Estimates for ideal, clean interfaces

crystal & theory & remark & interfacial work of separation [J/m^2] \\
\hline
hexagonal LaZn$_5$(11-21)/monoclinic MgWO$_4$(010) interface & ML-r²SCAN+rVV10 & this method failed a lab check: work of separation & 0.88 \\
cubic SrMnO$_3$(110)/cubic ZnS(110) interface & ML-r²SCAN+rVV10 & - & 1.02 \\